cubic Mo3Ga(110) on a cubic Sc2O3(110) substrate; ML-r²SCAN+rVV10 with HSE06 band edges (remark: this method failed a lab check); n-type Schottky barrier: 1.50 eV
fcc Ag(111) on an orthorhombic AlO2H(100) substrate; ML-r²SCAN+rVV10 with HSE06 band edges (remark: this method failed a lab check); n-type Schottky barrier: 3.54 eV
I41md TaP(001) on Fd-3m N(111); ML-r²SCAN+rVV10 with HSE06 band edges (remark: this method failed a lab check); n-type Schottky barrier: 3.45 eV
P63/mmc NiSb(10-10) on Fm-3m KBr(100); ML-r²SCAN+rVV10 with HSE06 band edges (remark: this method failed a lab check); n-type Schottky barrier: 3.40 eV